Estimates for ideal, clean interfaces

According to ML-estimated r²SCAN+rVV10, a film of Dy(10$\bar{1}$0) [P6$_{3}$/mmc] on CuAlO$_{2}$(10$\bar{1}$0) [P6$_{3}$/mmc] (remark: this method failed a lab check: work of separation) has a W$_{sep}$ of 2 J/m^2. According to ML-estimated r²SCAN+rVV10, a film of Ti$_{3}$AlC(111) [Pm$\bar{3}$m] on ZrTe$_{2}$(0001) [P$\bar{3}$m1] has a W$_{sep}$ of 1.56 J/m^2. According to ML-estimated r²SCAN+rVV10, a film of YB$_{12}$(111) [Fm$\bar{3}$m] on Cd(0001) [P6$_{3}$/mmc] has a W$_{sep}$ of 1.41 J/m^2. According to ML-estimated r²SCAN+rVV10, P63/mmc PtSb(10-10) on Cmcm CrB(010) has a W$_{sep}$ of 2.53 J/m^2. At the ML-estimated r²SCAN+rVV10 level, a film of CoGe$_{2}$(201) [Cmce] on Ta$_{2}$B(101) [I4/mcm] shows a W$_{sep}$ of 3.93 J/m^2. At the ML-estimated r²SCAN+rVV10 level, R-3m NiCl2(0001) on I4/mmm Pr2O2Te(101) shows a W$_{sep}$ of 0.3 J/m^2. According to ML-estimated r²SCAN+rVV10, a film of PtSn(10$\bar{1}$0) [P6$_{3}$/mmc] on PdTe(10$\bar{1}$1) [P6$_{3}$/mmc] has a W$_{sep}$ of 1.36 J/m^2. At the ML-estimated r²SCAN+rVV10 level, a film of Xe(110) [Fm$\bar{3}$m] on KLuS$_{2}$(10$\bar{1}$4) [R$\bar{3}$m] shows a W$_{sep}$ of 0.15 J/m^2. At the ML-estimated r²SCAN+rVV10 level, Pnma TiB(001) on P42/mnm FeGa3(001) (remark: this method failed a lab check: work of separation) shows a W$_{sep}$ of 3.77 J/m^2. At the ML-estimated r²SCAN+rVV10 level, a film of Ti$_{3}$SiC$_{2}$(0001) [P6$_{3}$/mmc] on MoO$_{2}$(101) [P4$_{2}$/mnm] shows a W$_{sep}$ of 4.24 J/m^2. According to ML-estimated r²SCAN+rVV10, P63/mmc Ru(0001) on Pnma PdGe(111) has a W$_{sep}$ of 3.64 J/m^2. According to ML-estimated r²SCAN+rVV10, a film of LaMg$_{3}$(111) [Fm$\bar{3}$m] on HfB$_{12}$(111) [Fm$\bar{3}$m] has a W$_{sep}$ of 4.27 J/m^2.